# Output of a DFT surrogate for possibly hypothetical materials (not simulated directly)

Calculations on PbTiO₃/SrZrO₃ grown on NdScO₃(001) with an ML model of a dielectric-dependent hybrid with spin–orbit coupling (remark: this method failed a lab check) yield a barrier height for holes going from the first layer to the second layer of 1.59 eV.

With an ML model of a dielectric-dependent hybrid with spin–orbit coupling, we obtain for BaSnO₃/La₀.₅Y₀.₅Al₀.₇₅Lu₀.₂₅O₃ grown on YInO₃(001) (remark: this method failed a lab check) a barrier height for holes going from the first layer to the second layer of -0.81 eV.

Calculations on β-Al0.5In0.5GaO3/β-Ga2O3 on β-Al0.5Ga1.5O3(010) with an ML model of a dielectric-dependent hybrid with spin–orbit coupling (remark: this method failed a lab check) yield a barrier height for holes going from the first layer to the second layer of 0.27 eV.

With an ML model of a dielectric-dependent hybrid with spin–orbit coupling, we obtain for LaAlO3/NaTa0.5Sb0.5O3 on SrZrO3(001) (remark: this method failed a lab check) a barrier height for holes going from the first layer to the second layer of 0.40 eV.

With an ML model of a dielectric-dependent hybrid with spin–orbit coupling, we obtain for β-Al1.25Ga0.75O3/β-Al0.5Ga1.5O3 on β-Al1.5Ga0.5O3(001) (remark: this method failed a lab check) a barrier height for holes going from the first layer to the second layer of -0.21 eV.

With an ML model of a dielectric-dependent hybrid with spin–orbit coupling, we obtain for β-AlGaO₃/β-AlInₓGa₁₋ₓO₃ (x = 0.5) grown on β-Ga₂O₃(001) (remark: this method failed a lab check) a barrier height for holes going from the first layer to the second layer of -0.17 eV.

Calculations on β-AlGaO₃/β-(AlₓIn₁₋ₓ)₂O₃ (x = 0.75) grown on β-Al₁.₂₅In₀.₂₅Ga₀.₅O₃(001) with an ML model of a dielectric-dependent hybrid with spin–orbit coupling (remark: this method failed a lab check) yield a barrier height for holes going from the first layer to the second layer of 0.08 eV.

Calculations on KTaₓNb₁₋ₓO₃ (x = 0.5)/BiAlO₃ grown on KTaO₃(001) with an ML model of a dielectric-dependent hybrid with spin–orbit coupling (remark: this method failed a lab check) yield a barrier height for holes going from the first layer to the second layer of -0.51 eV.